compound, method, remark, result
β-Al1.25Ga0.75O3/β-Al0.75In0.25GaO3 on β-Ga2O3(001), an ML model of a dielectric-dependent hybrid + spin-orbit coupling, this method failed a lab check, barrier height for holes going from β-Al₁.₂₅Ga₀.₇₅O₃ to β-Al₀.₇₅In₀.₂₅GaO₃ -0.15 eV
LaGaO3/PbTiO3 on LaAl0.5Y0.5O3(001), an ML model of a dielectric-dependent hybrid + spin-orbit coupling, this method failed a lab check, barrier height for holes going from LaGaO₃ to PbTiO₃ -1.15 eV
LaAlₓIn₁₋ₓO₃ (x = 0.25)–K₀.₅Na₀.₅Ta₀.₅Nb₀.₅O₃ heterointerface on a (001) BiAl₀.₅Y₀.₅O₃ substrate, an ML model of a dielectric-dependent hybrid + spin-orbit coupling, this method failed a lab check, barrier height for holes going from LaAl₀.₂₅In₀.₇₅O₃ to K₀.₅Na₀.₅Ta₀.₅Nb₀.₅O₃ 0.35 eV
β-(AlₓGa₁₋ₓ)₂O₃ (x = 0.625)–β-(AlₓGa₁₋ₓ)₂O₃ (x = 0.375) heterointerface on a (001) β-Ga₂O₃ substrate, an ML model of a dielectric-dependent hybrid + spin-orbit coupling, this method failed a lab check, barrier height for holes going from β-Al₁.₂₅Ga₀.₇₅O₃ to β-Al₀.₇₅Ga₁.₂₅O₃ -0.14 eV